CsNiAl2Se4 (space group Ima2)
functional: ML-r²SCAN
formation energy: -1.0 eV/atom

Rb2Si2Se5 (space group C2/c), at a temperature of 300 K
functional: ML-r²SCAN+rVV10
isotopically pure lattice thermal conductivity: 0.4 W/(m K)

amorphous SiO2/HfO2 with a mixed-oxide dipole layer (75% Cs, 25% Lu)
functional: ML-r²SCAN
remark: a learned potential made the glass; this method failed a lab check; the HfO2 is largely crystalline
threshold shift: -1.74 V

monolayer WSSe (S side down) on a CoSi2(110) electrode
functional: ML-r²SCAN+rVV10 with HSE06 band edges
remark: this method failed a lab check
electron barrier: 0.6 eV

Sn2AuMg (space group P4/mmm)
functional: ML-r²SCAN
estimated band gap: 0.0 eV

non-crystalline Al2O3-HfO2-SiO2 (molar ratio 36.1:50.3:13.6)
functional: ML-r²SCAN+rVV10
remark: a learned potential made the glass
density: 5.8 g/cm³

Sb (space group R-3m), dilute-limit Mn incorporation
functional: ML-r²SCAN+rVV10
heat of solution from its element: 0.6 eV

Hf2NiS4 (space group Cm), at a temperature of 300 K
functional: ML-r²SCAN
isotopically pure lattice thermal conductivity: 9 W/(m K)

Sr2Pt4Bi3Sb (space group P-4m2)
functional: ML-r²SCAN+rVV10
estimated band gap: 0.0 eV

FeMg2Li3O6 (space group C2/m)
functional: ML-r²SCAN+U
mean electron effective mass: 4 m_e

Ca4Ni2TeWO12 (space group P21/c)
functional: ML-r²SCAN+U
bulk modulus: 153 GPa

ZnN6 (space group P2_1/c), S_{N}
functional: an ML model of the study of a defect (r²SCAN+rVV10, against HSE06's band edges)
remark: further charges may be stable
defect's formation energy in mid-gap, under the growth that favours it: 2.3 eV

a-Co78Fe11P11
functional: ML-r²SCAN
remark: a learned potential made the glass
formation energy: 0.0 eV/atom

amorphous Al1O0.6N0.6 on Si
functional: ML-r²SCAN with hybrid band edges, after melting in r²SCAN
remark: this method failed a lab check
electron barrier: 1.1 eV

CsFeTiO4 (space group C2/m)
functional: ML-r²SCAN+U
estimated band gap: 3.1 eV

MnAlZnAs3 (space group Cm)
functional: ML-r²SCAN+rVV10
remark: without LO-TO splitting
highest zone-center phonon frequency: 340 cm-1